Surrogate-model predictions

{"formula": "scandium trialuminide (111)/bismuth selenide (0001)", "xc": "ML-r2SCAN+rVV10", "remark": "this method failed a lab check: work of separation", "work per unit area to separate the interface into two free surfaces [J/m^2]": 0.66}
{"formula": "Cu₂HgSiTe₄(110)/SrBi₂O₄(100)", "xc": "ML-r2SCAN+rVV10", "work per unit area to separate the interface into two free surfaces [J/m^2]": 0.38}
{"formula": "FeAl₆(001)/CaZnF₄(112)", "xc": "ML-r2SCAN+rVV10", "remark": "this method failed a lab check: work of separation", "work per unit area to separate the interface into two free surfaces [J/m^2]": 1.23}
{"formula": "Nb₂AlC(0001)/SrAg₅(0001)", "xc": "ML-r2SCAN+rVV10", "work per unit area to separate the interface into two free surfaces [J/m^2]": 2.95}
{"formula": "Ba₂Nb₅O₉(001)/tantalum diboride (10-11)", "xc": "ML-r2SCAN+rVV10", "work per unit area to separate the interface into two free surfaces [J/m^2]": 1.49}
{"formula": "strontium(111)/tantalum disilicide (0001) (C40 type)", "xc": "ML-r2SCAN+rVV10", "remark": "this method has passed no lab check, and failed one on pairs that react", "reversible work per unit area to separate the interface into two free surfaces [J/m^2]": 1.93}
{"formula": "lanthanum oxybromide (001)/scandium nitride (100)", "xc": "ML-r2SCAN+rVV10", "work per unit area to separate the interface into two free surfaces [J/m^2]": 0.32}
{"formula": "P63/mmc Ho(0001) on Pnnm RuSb2(110)", "xc": "ML-r2SCAN+rVV10", "remark": "this method failed a lab check: work of separation", "work per unit area to separate the interface into two free surfaces [J/m^2]": 2.8}
{"formula": "RbSmSe₂(10-14)/TmNiSb(110)", "xc": "ML-r2SCAN+rVV10", "work per unit area to separate the interface into two free surfaces [J/m^2]": 1.04}
{"formula": "bcc tungsten(111)/cubic carbon(111)", "xc": "ML-r2SCAN+rVV10", "remark": "this method failed a lab check: work of separation", "work per unit area to separate the interface into two free surfaces [J/m^2]": 5.94}
{"formula": "boron phosphide (110)/BST50(100) [perovskite (110)]", "xc": "ML-r2SCAN+rVV10", "work per unit area to separate the interface into two free surfaces [J/m^2]": 1.71}
{"formula": "dirhodium phosphide (111)/titanium digermanide (010)", "xc": "ML-r2SCAN+rVV10", "work per unit area to separate the interface into two free surfaces [J/m^2]": 2.41}